Estimates, from a fitted model

For each compound: ML-estimated band gap [electronvolts]; ML-estimated melting temperature [kelvin]; ML-estimated formation enthalpy [eV/atom]; ML-estimated volume per atom [Å³/atom]; ML-estimated linear thermal expansion coefficient [10⁻⁶/K]
sodium gold sulfide (NaAuS₂), 1.59, 851, -0.53, 22, 25
ytterbium erbium aluminum oxide (Yb₃Er₂Al₃O₁₂), 4.32, 2356, -3.72, 11.9, 7.0
Na₀.₁₅Li₀.₈₅Sr₂Ba₂N₃, 1.24, 1154, -0.63, 23, 15
cesium yttrium telluride (CsYTe₂) [R-3m], 2.46, 1591, -1.63, 39, 18
Ba3.85Sr0.15OBr6, 5.66, 1173, -2.70, 33, 28
C₅AsO₅, 3.91, 437, -0.55, 15.4, 24
Er2Mg2MnS7 [P-421m], 2.30, 1439, -1.76, 21, 10
Na4BeAl2Se6, 3.39, 1077, -1.22, 24, 21
Gd0.95Eu0.05MnO3, 1.24, 2122, -2.97, 11.7, 9
Sr1.88Ba0.12CaMoO6, 2.73, 2256, -2.91, 13.9, 11
Cu(AsO3)2, 2.74, 1231, -1.29, 10.1, 9
cesium potassium iridium chloride (Cs₁.₉₂K₀.₀₈IrCl₆), 1.63, 741, -1.47, 29, 36
dysprosium aluminum selenide (DyAl₃Se₆), 2.41, 1406, -1.35, 25, 12
RbAs0.99P0.01Se6, 1.81, 642, -0.36, 30, 29
MgHfN2, 2.58, 2834, -1.69, 11.1, 8
lanthanum silver bismuth sulfide (La₂.₉Ag₀.₁BiS₄), 1.13, 1793, -2.04, 26, 14
aluminum copper mercury telluride (AlCuHg₂Te₄) [Pmn2₁], 0.77, 1033, -0.30, 30, 8
vanadium gadolinium oxide (V₂Gd₄O₁₁) [P-1], 3.21, 1948, -3.38, 13.3, 7.7
YTi₀.₀₁V₀.₉₉Se₂O₈ [Aem2], 2.64, 1013, -2.01, 12.9, 13
C18H42Bi2I8.7Br0.3N3, 1.71, 472, -0.11, 14.0, 28
Tl₃SbSe₃, 1.26, 624, -0.35, 30, 22
GaLiSr₂SiSe₆, 2.95, 1224, -1.41, 25, 13
MgCdSi2As4 [I-4], 1.83, 1172, -0.29, 23, 5.2
LiMgP₀.₈V₀.₂O₄, 3.88, 1418, -2.80, 10.3, 10